Properties predicted by machine learning (not simulated directly):

the Pb2CrF7 (10-2) surface (#14) (from the bulk band edges) was studied in ML-DFT-HSE06, where its ionization potential equals 8.06 eV.